Crystal & Symmetry & Theory & Hole effective mass along c [mₑ] \\
\hline
AgZnPO$_{4}$ & C2 & ML-DFT-r2SCAN & 5 \\
BeZn$_{2}$P$_{2}$ & P$\bar{3}$m1 & ML-r2SCAN+rVV10 & 0.6 \\
KCe$_{2}$Pu$_{2}$Tl$_{3}$S$_{8}$ & P2/c & ML-r2SCAN+rVV10 & 27 \\
CdHgS$_{2}$ & Pmc2$_{1}$ & ML-DFT-r2SCAN & 1.5 \\
Ba2P42H4Pd7Pt15 & R3 & ML-DFT-r2SCAN & 0.6 \\
CsRh$_{2}$F$_{7}$ & C2/c & ML-DFT-r2SCAN & 8 \\
Rb$_{3}$InRu$_{2}$O$_{8}$ & P$\bar{3}$m1 & ML-DFT-r2SCAN & 24 \\
KRuBr$_{4}$ & Pnna & ML-r2SCAN+U+rVV10 & 8 \\
MgZrCrF$_{9}$ & R$\bar{3}$ & ML-r2SCAN+U & 20 \\
Ba$_{3}$PbCl$_{8}$ & I4/mmm & ML-r2SCAN+rVV10 & 4 \\
PbSrHgF$_{6}$ & P$\bar{3}$1c & ML-DFT-r2SCAN & 1.0 \\
Na$_{5}$Tm$_{4}$Si$_{4}$O$_{16}$F & I$\bar{4}$ & ML-DFT-r2SCAN & 6 \\
KYSnI$_{6}$ & P$\bar{3}$1c & ML-r2SCAN+rVV10 & 6 \\
SrMgF$_{4}$ & Cmc2$_{1}$ & ML-DFT-r2SCAN & 12 \\
CsK4RbAg6Sb4 & R3m & ML-r2SCAN+rVV10 & 1.1 \\
ZrBe$_{2}$Ni$_{3}$Pt$_{4}$O$_{15}$ & Cc & ML-r2SCAN+U & 4 \\